Estimated by a model fitted to DFT

Crystal, Method, Remark, Ideal work of separation [J m-2]
RuB2(100) [Pmmn] covered by Ag3Sn(001) [Pmmn], estimated r2SCAN+rVV10, -, 2.4
LaN(100) [Fm-3m] covered by Na(100) [Im-3m], estimated r2SCAN+rVV10, this method failed a lab check: work of separation, 0.4
R-3m NaInS2(10-14) on Pa-3 PtAs2(100), estimated r2SCAN+rVV10, -, 0.6
SrZnO2(100) [Pnma] covered by BN(0001) [P63/mmc], estimated r2SCAN+rVV10, -, 0.3
AlGaN2(110) [Pmc21] [wurtzite (10-10)] covered by Ti6O(10-10) [P-31c], estimated r2SCAN+rVV10, this method failed a lab check: work of separation, 3.4
TaC(100) [Fm-3m] covered by NbPd3(001) [I4/mmm], estimated r2SCAN+rVV10, -, 3.3
Au(001)/baddeleyite-structured ZrO2(−111) stack, estimated r2SCAN+rVV10, this method failed a lab check: a work of adhesion's change between two substrates, 0.9
RuS2(100) [Pa-3] covered by YNi2(100) [Fd-3m], estimated r2SCAN+rVV10, this method failed a lab check: work of separation, 2.5
ZrO2(100) [Pca21] covered by La2SiO5(100) [P21/c], estimated r2SCAN+rVV10, -, 1.5
YCu5(10-10) [P6/mmm] covered by FeSn(20-21) [P6/mmm], estimated r2SCAN+rVV10, -, 2.3
Zr(10-11) [P63/mmc] covered by SrTl(111) [Pm-3m], estimated r2SCAN+rVV10, -, 2.1
LaInO3(100) [Pnma] covered by MoS2(0001) [P63/mmc], estimated r2SCAN+rVV10, -, 0.5